Rough figures, taken from calculations and perturbed at random

baddeleyite-type HfO2, Al_Hf–H_i complex
functional: approximate HSE
binding energy (neutral pair from neutral constituents, positive if bound): 4.9 eV

4H-SiC, Be_Si–Mg_Si complex
functional: approximate HSE
remark: Be_Si–Mg_Si(-4) may not be converged
binding energy (Be_Si′′ + Mg_Si′′ ⇌ (Be_Si-Mg_Si)′′′′, positive if bound): -2.13 eV